Values estimated by a neural network (not simulated directly)

Calculations on BiZrAsO₆ [P2₁] with ML-r²SCAN+U and HSE06 yield a largest harvesting figure of 3.71 GPa.